# Properties predicted by machine learning (not simulated directly)

Sc3Be2AlGe2N8 (space group P21/c) | ML-r2SCAN | predicted energy gap 2.7 eV
Mo24Si7P (1 0 0) surface (space group Im-3) | ML-r2SCAN+rVV10 | surface energy γ 3.1 J/m²